Machine-learning estimates, not calculations

1. CsCl-type VTc(110) on top of pyrite CuS₂(110): ML-predicted r²SCAN+rVV10 work of separation 3.5 J/m²
2. cubic Fe(100) on top of rhombohedral NaYS₂(101̄4): ML-predicted r²SCAN+rVV10 (remark: this method failed a lab check: work of separation) work of separation 1.3 J/m²
3. cubic C(100) on top of tetragonal ThOSe(001): ML-predicted r²SCAN+rVV10 work of separation 1.18 J/m²
4. cubic ZrN(100) on top of rhombohedral Y₆WO₁₂(011̄2): ML-predicted r²SCAN+rVV10 (remark: this method failed a lab check: work of separation) work of separation 1.48 J/m²
5. I4/mmm Ca4Sb2O(001) on P42/mnm MgSb2O6(100): ML-predicted r²SCAN+rVV10 work of separation 1.2 J/m²
6. CuAl2-type W₂B(101)–Ni(001) interface: ML-predicted r²SCAN+rVV10 (remark: this method has passed no lab check, and failed one on pairs that react) work of separation 5.01 J/m²
7. body-centered cubic Ta(110) on top of face-centered cubic Ac(100): ML-predicted r²SCAN+rVV10 work of separation 2.4 J/m²
8. Pm-3m NiAl(110) on P42/mnm MgH2(110): ML-predicted r²SCAN+rVV10 (remark: this method failed a lab check: work of separation) work of separation 1.25 J/m²
9. cubic Nb₃Al₂C(110) on top of monoclinic TiS₃(001): ML-predicted r²SCAN+rVV10 (remark: this method failed a lab check: work of separation) work of separation 2.54 J/m²
10. F-43m CdS(110) on Pm-3m CsBr(110): ML-predicted r²SCAN+rVV10 work of separation 0.46 J/m²
11. Pnma PtGe(001) on Im-3m Cr(100): ML-predicted r²SCAN+rVV10 work of separation 3.14 J/m²
12. cubic YSe(100) on top of tetragonal Ga₂Te₅(121): ML-predicted r²SCAN+rVV10 (remark: this method failed a lab check: work of separation) work of separation 1.38 J/m²
13. cubic K₂SnCl₆(110) on top of orthorhombic Sr₂Nb₂O₇(010): ML-predicted r²SCAN+rVV10 work of separation 0.22 J/m²
14. TaN-ended TaN(101̄1) (tungsten carbide type)–Y(0001) interface: ML-predicted r²SCAN+rVV10 (remark: this method has passed no lab check, and failed one on pairs that react) work of separation 3.62 J/m²
15. orthorhombic GeF₂(101) on top of orthorhombic AlGaN₂(010) [wurtzite (10-10)]: ML-predicted r²SCAN+rVV10 work of separation 1.25 J/m²
16. tetragonal Sn(100) on top of chalcopyrite CuInTe₂(110): ML-predicted r²SCAN+rVV10 (remark: this method failed a lab check: work of separation) work of separation 0.5 J/m²
17. Pm-3m MgPd(110) on Pm-3m HoHg(110): ML-predicted r²SCAN+rVV10 work of separation 2.2 J/m²
18. tetragonal WSi₂(001) on top of rhombohedral Y₂C(0001): ML-predicted r²SCAN+rVV10 work of separation 3.76 J/m²
19. cubic BaMoO₃(110) on top of CsCl-type PrMg(100): ML-predicted r²SCAN+rVV10 work of separation 2.46 J/m²
20. cubic PrB₆(111) on top of tetragonal Ti₃Ge(101): ML-predicted r²SCAN+rVV10 work of separation 2.85 J/m²
21. monoclinic Ta₆S(001) on top of tetragonal Ti₅Se₄(110): ML-predicted r²SCAN+rVV10 work of separation 2.49 J/m²
22. tetragonal CuAu(101) on top of orthorhombic IrSi(011): ML-predicted r²SCAN+rVV10 work of separation 2.62 J/m²
23. hexagonal LaSeF(101̄2) on top of SiC(100) [F4̄3m]: ML-predicted r²SCAN+rVV10 work of separation 2.18 J/m²
24. cubic BP(110) on top of rhombohedral B₆As(101̄1): ML-predicted r²SCAN+rVV10 work of separation 3.51 J/m²
25. I-42d CuPN2(110) on R-3m LaCuO2(01-12): ML-predicted r²SCAN+rVV10 work of separation 1.52 J/m²
26. orthorhombic GeS(100) on top of trigonal Ag₂BaS₂(0001): ML-predicted r²SCAN+rVV10 work of separation 0.65 J/m²
27. cubic FeRh(100) on top of rhombohedral NaInS₂(101̄4): ML-predicted r²SCAN+rVV10 (remark: this method failed a lab check: work of separation) work of separation 1.95 J/m²
28. hexagonal FeSn(202̄1) on top of trigonal Ta₂C(101̄0): ML-predicted r²SCAN+rVV10 work of separation 3.59 J/m²
29. monoclinic TiO(201̄) on top of cubic TiRu(100): ML-predicted r²SCAN+rVV10 work of separation 3.54 J/m²
30. B2 PrCd(100) on top of orthorhombic HfGeTe₄(010): ML-predicted r²SCAN+rVV10 (remark: this method failed a lab check: work of separation) work of separation 1.85 J/m²
31. olivine-type BeAl₂O₄(101)–Rh(111) interface: ML-predicted r²SCAN+rVV10 (remark: this method failed a lab check: a work of adhesion's change between two substrates) work of separation 1.44 J/m²
32. antifluorite-type Na₂O(110)–Zr(0001) interface: ML-predicted r²SCAN+rVV10 (remark: this method failed a lab check: a work of adhesion's change between two substrates) work of separation 1.86 J/m²